CuIn₅TlCaO₈ [Cm] | ML-r²SCAN+U | effective electron mass in the c direction 0.51 m_e
KBe2AlF8 [R-3m] | ML-r2SCAN meta-GGA | effective electron mass in the c direction 0.64 m_e
Al₂SbAs [I-42d] | ML-r2SCAN meta-GGA | effective electron mass in the c direction 0.42 m_e
Mg30MnVO32 [P4/mmm] | ML-r²SCAN+U | effective electron mass in the c direction 0.39 m_e
ZnCd₂Hg₂S₅ [I-4m2] | ML-r²SCAN+rVV10 | effective electron mass in the c direction 0.122 m_e
BeSi₅C₄N₂ [P-4m2] | ML-r2SCAN meta-GGA | effective electron mass in the c direction 0.59 m_e
In₄Ba₃O₉ [R32] | ML-r2SCAN meta-GGA | effective electron mass in the c direction 0.29 m_e
RbLi₂N₃H₆ [Cmcm] | ML-r²SCAN+rVV10 | effective electron mass in the c direction 0.45 m_e
GaZn₂AgF₈ [Cmmm] | ML-r²SCAN+U | effective electron mass in the c direction 0.47 m_e
magnesium selenate (MgSeO₄) [Pmn2₁] | ML-r2SCAN meta-GGA | effective electron mass in the c direction 0.52 m_e
Hg11H9ClBr4OS2 [P-1] | ML-r²SCAN+rVV10 | effective electron mass in the c direction 0.42 m_e
InGd₃O₆ [Cmc2₁] | ML-r2SCAN meta-GGA | effective electron mass in the c direction 0.46 m_e